# Properties predicted by machine learning for known or invented materials

ML-r2SCAN run on Ca2Ni2In (P4/mbm) finished: electrical resistivity at 300 K = 26.1 μΩ·cm
ML-r2SCAN run on Y4Ti7Al23Pt6 (Pnc2) finished: electrical resistivity at 300 K = 63 μΩ·cm
ML-r2SCAN run on HfRu2Al3 (P6/mmm) finished: electrical resistivity at 300 K = 35.7 μΩ·cm
ML-PBEsol with spin–orbit coupling run on BaPtSb (P2_13) finished: electrical resistivity at 300 K = 103 μΩ·cm
ML-r2SCAN run on Sc6ZrN7 (C2/m) finished: electrical resistivity at 300 K = 14.5 μΩ·cm
ML-r2SCAN run on MgPdIn2 (Cmcm) finished: electrical resistivity at 300 K = 12.2 μΩ·cm
ML-r2SCAN run on CoB (Pmmm) finished: electrical resistivity at 300 K = 12.0 μΩ·cm
ML-PBEsol with spin–orbit coupling run on MgFe2Co9Ge3 (P-31m) finished: electrical resistivity at 300 K = 20.3 μΩ·cm